However they are worded, all statements below give machine-learned estimates of the named method's results, not calculations or measurements. Some random noise has been added.

If estimated HSE06 is used for C at an interstitial site with an interstitial W atom as its nearest neighbour in SiGe, the resulting pair binding energy (neutral charge states, negative if unbound) is 1.3 eV.
Modelling TiN(001) bonded to WC-ended W2C(110) (ζ-Fe2N structure) with B at an areal density of 7.5 nm^-2 in between (remark: this method has passed no lab check, and failed one on pairs that react) with estimated r2SCAN+rVV10, one finds that the work of separation after relaxation is 2.2 J/m2.
In estimated HSE06, the pairwise binding energy associated with Si with the Ta interstitial sitting right next to substitutional Be on the Si site (remark: all defects neutral) is about 2.2 eV.
Going by estimated HSE06, the neutral-interstitial binding energy for O at an interstitial site held at the NV complex in silicon should be 2.7 eV.
The predicted complex binding energy (sum of the two neutral formation energies minus that of the neutral pair) for SiGe, ordered as zinc blende (the real alloy is random) with the O-on-Si substitution sitting right next to a single Pd interstitial, using estimated HSE06, is about 1.44 eV.
Here the work of separation (relaxed separated slabs minus the joined interface, per unit area, with the impurity on its preferred side) for a layer of Ag(111) on a substrate of TaN(001) (rock salt structure) with C at an areal density of 12.3 nm^-2 sandwiched between them (remark: not checked against measurements) is given by estimated r2SCAN as 1.2 J/m².
The predicted defect-pair binding energy (all species neutral, positive for attraction) for substitutional B on the Ge site paired with the Na_i defect at nearest-neighbour distance in rutile GeO2, using estimated HSE06, is about 5.1 eV.
For the CuAu(101)/SiC(10-10) (4H structure) boundary decorated with Cr at 6.5 atoms per nm² (remark: this method failed its lab check), we find the estimated r2SCAN+rVV10 relaxed separation work to be 2.2 J/m2.
Entry for one H atom in an interstitial position and the Te-on-Sb substitution in adjacent positions in the zinc-blende GaSb lattice: estimated HSE06 neutral-state binding energy = 0.2 eV.
In the case of the 1NN complex of interstitial vanadium with one vanadium atom in an interstitial position in Cu2O (Pn-3m) (remark: all defects neutral), the pair binding energy from estimated HSE06 is 0.55 eV.
Q: What is the estimated HSE06 association energy (energy released on pairing, with all species neutral) for a defect pair in bulk 2H-MoS2 with P occupying one S site next to Pt at an interstitial site? A: 1.4 eV.
Result for MoN(10-11) (δ-MoN structure) coated with W(110), with 1.3e15 atoms/cm² of F at the boundary (remark: not checked against measurements), estimated r2SCAN level, relaxed interfacial work of separation: about 1.24 J/m².
Result for a substitutional Zn atom adjacent to substitutional Ge in Si (Fd-3m), estimated HSE06 level, binding energy (drop in energy from two distant neutral defects to one neutral pair): 0.70 eV.
Going by estimated r2SCAN, the interfacial work of separation for Cu(001) bonded to Ta-ended aluminium diboride-type TaB2(0001) with 1.4e15 atoms/cm² of Al in between (remark: not checked against measurements) should be 2.96 J/m².
In this work, the separation energy per unit area (after relaxation, impurity kept on the side that minimizes the energy) for the V(110)/Zr-ended 211 MAX-type Zr2SnC(0001) boundary decorated with Mn at 5.1 atoms per nm² (remark: not checked against measurements) at the estimated r2SCAN level is about 3.4 J/m².
Note on Zr at a site normally held by Cu and interstitial Mn on neighbouring sites in Cu2O (Pn-3m): neutral complex binding energy with estimated HSE06 is about 2.4 eV.
